ML estimates for real and hypothetical materials.

Ge$_2$IrLa$_3$ (space group Pnma) by ML-r2SCAN => bulk modulus of elasticity 64 GPa
BiIMnSe$_2$ (space group Pbca) by ML-r2SCAN+rVV10 => bulk modulus of elasticity 33 GPa
In5P3Te3 (space group Cm) by ML-r2SCAN => bulk modulus of elasticity 43 GPa
PbPtSe$_4$Tl$_2$ (space group I$\bar{4}$2m) by ML-r2SCAN+rVV10 => bulk modulus of elasticity 35 GPa
Cu$_2$Ge (space group Immm) by ML-r2SCAN => bulk modulus of elasticity 124 GPa
As$_2$Ca$_2$CoCu (space group P$\bar{6}$m2) by ML-r2SCAN => bulk modulus of elasticity 66 GPa
CaCu$_8$Zn$_4$ (space group I4/mmm) by ML-r2SCAN => bulk modulus of elasticity 112 GPa
Ga$_2$Mg$_4$Sr$_3$ (space group C2/m) by ML-r2SCAN => bulk modulus of elasticity 27 GPa
N$_{13}$Nb$_{12}$ (space group C2/m) by ML-r2SCAN => bulk modulus of elasticity 306 GPa
Fe$_2$O$_9$Rh$_2$Sb$_2$ (space group Pbam) by ML-r2SCAN => bulk modulus of elasticity 99 GPa
Pt2GaRhO8 (space group Cmmm) by ML-r2SCAN => bulk modulus of elasticity 236 GPa
InIrZn (space group Pnma) by ML-r2SCAN => bulk modulus of elasticity 144 GPa
Al2CaO (space group R3m) by ML-r2SCAN => bulk modulus of elasticity 71 GPa
F$_9$KMo$_3$ (space group P$\bar{3}$1m) by ML-r2SCAN+U => bulk modulus of elasticity 27 GPa
In$_4$P$_3$Sb (space group Amm2) by ML-r2SCAN => bulk modulus of elasticity 60 GPa
GeNi$_4$Pt$_3$Ti$_6$Zr$_2$ (space group P2$_1$/m) by ML-r2SCAN => bulk modulus of elasticity 170 GPa